According to ML-r2SCAN+rVV10, P6_3/mmc CuAlO2 (10-10) on top of P6/mmm NbB2 (11-20), fit 3 (remark: this method failed a lab check) has a separation work of 1.6 J/m2.

According to ML-r2SCAN+rVV10, P4/nmm ThOTe (001) on top of Fm-3m CsF (100) (remark: this method failed a lab check) has a separation work of 0.2 J/m2.

According to ML-r2SCAN+rVV10, Cmcm ZrTe5 (010) on top of R-3m In (10-11) (remark: this method failed a lab check) has a separation work of 0.4 J/m2.

According to ML-r2SCAN+rVV10, P6_3/mmc Ti3AlC2 (0001) on top of Pm-3m SrTiO3 (100) (remark: this method failed a lab check) has a separation work of 3.2 J/m2.

At the ML-r2SCAN+rVV10 level, R-3m Sb2Te3 (0001) on top of P6_3/mmc CuAlO2 (10-10) (remark: this method failed a lab check) shows a separation work of 0.4 J/m2.

At the ML-r2SCAN+rVV10 level, P63/mcm Ti5Si3(10-10) on I4/mmm NbGa3(001) (remark: this method failed a lab check) shows a separation work of 3.9 J/m2.

At the ML-r2SCAN+rVV10 level, R-3m KPrO2 (10-14) on top of Fm-3m Au (110), fit 3 (remark: this method failed a lab check) shows a separation work of 1.1 J/m2.

At the ML-r2SCAN+rVV10 level, P63/mmc Ti2AlN(0001) on Fm-3m CaS(100) (remark: this method failed a lab check) shows a separation work of 1.4 J/m2.

At the ML-r2SCAN+rVV10 level, P4/nmm LaOF(100) on Fm-3m Au(111) (remark: this method failed a lab check) shows a separation work of 0.8 J/m2.

According to ML-r2SCAN+rVV10, Pm-3m TiIr3 (110) on top of I4/mmm Ba2ZnN2 (001) (remark: this method failed a lab check) has a separation work of 2.2 J/m2.

At the ML-r2SCAN+rVV10 level, Fm-3m Fe3Al (110) on top of P-1 Nb2Se9 (010) (remark: this method failed a lab check) shows a separation work of 2.3 J/m2.

At the ML-r2SCAN+rVV10 level, P2_1/m Zn3Mo2O9 (001) on top of R-3m NaN3 (01-12) (remark: this method failed a lab check) shows a separation work of 0.6 J/m2.

According to ML-r2SCAN+rVV10, Cmcm Hf3AlN (001) on top of I-4 ZnIn2Te4 (100) (remark: this method failed a lab check) has a separation work of 1.7 J/m2.

At the ML-r2SCAN+rVV10 level, P-3m1 PdTe2 (0001) on top of Fm-3m LaBi (100) (remark: this method failed a lab check) shows a separation work of 0.8 J/m2.

At the ML-r2SCAN+rVV10 level, I4_1/amd YSi2 (001) on top of F-43m BN (110) (remark: this method failed a lab check) shows a separation work of 0.8 J/m2.

At the ML-r2SCAN+rVV10 level, Pm-3m MgPd (111) on top of P-3m1 MgI2 (0001) (remark: this method failed a lab check) shows a separation work of 0.4 J/m2.

At the ML-r2SCAN+rVV10 level, I4/mmm Bi2O2Se (112) on top of I-42d CuGaS2 (110) (remark: this method failed a lab check) shows a separation work of 0.7 J/m2.

At the ML-r2SCAN+rVV10 level, P4_2/nmc ZrO2 (100) on top of Pcca BiGaO3 (001) (remark: this method failed a lab check) shows a separation work of 1.4 J/m2.

At the ML-r2SCAN+rVV10 level, Pnma LaCrO3 (001) on top of Pnma SnSe (100) (remark: this method failed a lab check) shows a separation work of 0.7 J/m2.

According to ML-r2SCAN+rVV10, P6/mmm NbB2(10-11) on C2/c Al2Ge2O7(110) (remark: this method failed a lab check) has a separation work of 1.1 J/m2.

At the ML-r2SCAN+rVV10 level, R-3m Bi2Te3(0001) on Fm-3m ThN(100) (remark: this method failed a lab check) shows a separation work of 1.3 J/m2.

At the ML-r2SCAN+rVV10 level, P-421c Pd4Se(100) on F-43m InP(110) (remark: this method failed a lab check) shows a separation work of 2.7 J/m2.

At the ML-r2SCAN+rVV10 level, I4/mmm BaO2 (001) on top of I4/mcm BaTe2 (101) (remark: this method failed a lab check) shows a separation work of 0.5 J/m2.

According to ML-r2SCAN+rVV10, P4/nmm BaHCl (001) on top of I4/mmm BaO2 (110) (remark: this method failed a lab check) has a separation work of 0.3 J/m2.

According to ML-r2SCAN+rVV10, Pna2_1 ZnGeN2 (010) on top of Pbam Ca2SnO4 (101) (remark: this method failed a lab check) has a separation work of 1.5 J/m2.

At the ML-r2SCAN+rVV10 level, P-4m2 InGaAs2 (100) [zincblende (110)] on top of I-42m Cu2CdSnTe4 (101) (remark: this method failed a lab check) shows a separation work of 0.7 J/m2.

According to ML-r2SCAN+rVV10, Imm2 Cu2SnTe3 (010) on top of Pnma GeSe (001) (remark: this method failed a lab check) has a separation work of 0.3 J/m2.

According to ML-r2SCAN+rVV10, Fm-3m Rh (111) on top of Fm-3m CeO2 (111) (remark: this method failed a lab check) has a separation work of 1.8 J/m2.

According to ML-r2SCAN+rVV10, P6_3/mmc VP (10-10) on top of P6_3/mmc Ti2GaN (10-10) (remark: this method failed a lab check) has a separation work of 1.7 J/m2.

According to ML-r2SCAN+rVV10, P6_3/mmc Ti (10-10) on top of P6_3mc CdS (0001)A (remark: this method failed a lab check) has a separation work of 2.9 J/m2.

At the ML-r2SCAN+rVV10 level, P-31m CaSb2O6 (11-20) on top of Fm-3m Ar (111) (remark: this method failed a lab check) shows a separation work of 0.1 J/m2.

At the ML-r2SCAN+rVV10 level, Cmce Ga (100) on top of Cmce BaSiN2 (010) (remark: this method failed a lab check) shows a separation work of 0.6 J/m2.